{"compound": "C₄H₆NiO₆", "space_group": "#14", "method": "ML-r²SCAN+U+rVV10 and HSE06", "strongest IR peak position [cm⁻¹]": 2798}
{"compound": "Y2HoB6Ir5Ru", "space_group": "Pnma", "method": "ML-DFT (r2SCAN)", "650 nm reflectance [%]": 48.3}
{"compound": "SrGa₂ (strontium digallide)", "space_group": "#191", "method": "ML-DFT (r2SCAN)", "visible light transmission (VLT) through a 10 nm film [%]": 46.0}
{"compound": "LaIrAg₂Al", "space_group": "#44", "method": "ML-DFT (r2SCAN)", "633 nm reflectance [%]": 57.9}